# ML estimates for possibly hypothetical materials (not simulated directly)

[ML-r2SCAN+rVV10] melt-quenched amorphous ZnO-SnO2-Ga2O3 (39.6 mol% SnO2 and 4.2 mol% Ga2O3, balance ZnO) (remark: a learned potential made the glass): elastic modulus = 113 GPa